Al4HfO8 (C2/m) by ML-r²SCAN+rVV10 → cohesive energy (E_coh) 6.81 eV/atom
Ba2Sr3Sb2 (C2/m) by ML-r2SCAN → cohesive energy (E_coh) 2.97 eV/atom
BaBiCs (P-62m) by ML-r²SCAN+rVV10 → cohesive energy (E_coh) 2.67 eV/atom
Ag7Co2Mg2Pd (C2221) by ML-r2SCAN → cohesive energy (E_coh) 3.07 eV/atom
AuDyF6 (P422) by ML-r2SCAN → cohesive energy (E_coh) 4.41 eV/atom
OSe2Zr (P21/m) by ML-r²SCAN+rVV10 → cohesive energy (E_coh) 5.48 eV/atom
MoO6Zn3 (R-3) by ML-r2SCAN → cohesive energy (E_coh) 4.48 eV/atom
As4Ba3Sn2 (P21/c) by ML-r²SCAN+rVV10 → cohesive energy (E_coh) 3.89 eV/atom
CoGe2Sc2 (C2/m) by ML-r2SCAN → cohesive energy (E_coh) 4.86 eV/atom
FeNiPd2 (P4/mmm) by ML-r2SCAN → cohesive energy (E_coh) 4.48 eV/atom
F5NORb2Ru (I4mm) by ML-r2SCAN → cohesive energy (E_coh) 3.99 eV/atom
Bi4PSc3Zr2 (R-3m) by ML-r2SCAN → cohesive energy (E_coh) 4.40 eV/atom
As2O7Sn (P21/c) by ML-r2SCAN → cohesive energy (E_coh) 4.35 eV/atom
AgVO3·H2O (Pnma) by ML-r²SCAN+rVV10 → cohesive energy (E_coh) 4.58 eV/atom
Sc4Ta5C4N5 (P-3m1) by ML-r2SCAN → cohesive energy (E_coh) 7.51 eV/atom
Rh4VZnZr2 (Fm-3m) by ML-r2SCAN → cohesive energy (E_coh) 5.62 eV/atom
α-distrontium diphosphate by ML-r2SCAN → cohesive energy (E_coh) 5.77 eV/atom
Al6B7C3N6 (P3) by ML-r2SCAN → cohesive energy (E_coh) 6.20 eV/atom
LaSc8GaO10 (P-1) by ML-r2SCAN → cohesive energy (E_coh) 6.57 eV/atom
IrO5SiSr (C2/c) by ML-r2SCAN → cohesive energy (E_coh) 5.84 eV/atom
AuRuScZn (Pmmm) by ML-r2SCAN → cohesive energy (E_coh) 4.33 eV/atom
As4GeTe7 (P-3m1) by ML-r2SCAN → cohesive energy (E_coh) 2.62 eV/atom
AlF17H16N4 (C2/m) by ML-r²SCAN+rVV10 → cohesive energy (E_coh) 3.69 eV/atom
Ag5CrTa6 (Cmmm) by ML-r2SCAN → cohesive energy (E_coh) 5.21 eV/atom